Estimates, from a fitted model

Columns: ML-estimated work function Φ [electronvolts]; ML-estimated volume per atom [Å³]
Zr3B22 5.20 8.55
P0.5As1.5Se5 5.12 27.5
CsRh2As2 1.71 23.5